# Surrogate-model predictions (not calculations)

Within ML-r²SCAN+rVV10, Sc2TeS2 in Immm, #71 (T = 300 K) is found to have an isotopically pure κph of 6.7 W/(m·K). Ge covered by a-BYO3 was studied in ML-r²SCAN with hybrid band edges (remark: a learned potential made the glass; this method failed a lab check), where its Ec(BYO3) - Ec(Ge) equals 3.43 eV. Within ML-r²SCAN+rVV10, the AgIn5Se8(001)/BaHfN2(001) interface (remark: this method failed a lab check) is found to have an interfacial work of separation of 0.81 J/m2. KSr2HfTe5 in Cmcm, #63 was studied in ML-r²SCAN+rVV10, where its shear elastic modulus equals 15.9 GPa. CaIrAl4As2 in R-3m, #166 was studied in ML-r²SCAN, where its estimated Eg equals 0.00 eV. Within ML-r²SCAN+rVV10 with HSE06 band edges, Mo(110) on SrF2(110) (fluorite structure) is found to have a ΦBn of 3.02 eV. Within ML-r²SCAN+rVV10, lithium tetrachlorocuprate in Imma, #74 is found to have an E_f of -1.51 eV per atom. melt-quenched amorphous Ga26Al4As8Te62 (at.%) was studied in ML-r²SCAN+rVV10 (remark: a learned potential made the glass), where its per-atom formation energy equals -0.18 eV per atom. Within ML-r²SCAN+rVV10 with HSE06 band edges, the NbN(100)–single-layer WS2 interface (remark: this method failed a lab check) is found to have a ΦBn of 0.24 eV. Within ML-r²SCAN+rVV10 with HSE06 band edges, the LiZnP(110)/ZnGa2S4(100) heterojunction is found to have an Ev(LiZnP) - Ev(ZnGa2S4) of 2.29 eV. Within ML-r²SCAN, the (10-12) surface of ScReC2 in P63/mmc is found to have a surface energy σ of 2.50 J/m2. Within ML-r²SCAN, the (001) surface of Si14Sn3As10 in Pmmm is found to have an ionization potential (IP) of 4.94 eV. the La2TiO5(010)/cubic GeTe(100) interface was studied in ML-r²SCAN+rVV10 (remark: this method failed a lab check), where its interfacial work of separation equals 0.75 J/m2. Within ML-r²SCAN, HgAl4P4Se in R3m, #160 (remark: without LO-TO splitting) is found to have a highest optical phonon frequency at Γ of 463 cm⁻¹. Within ML-r²SCAN+rVV10 with HSE06 band edges, Pbcn FeAl3Si2(001) on P-3m1 MgI2(0001) (remark: this method failed a lab check) is found to have a ΦBn of 1.18 eV. Within ML-r²SCAN+rVV10, CdZn2Te2S in P-1 (at 300 K) is found to have an isotopically pure κph of 5.1 W/(m·K).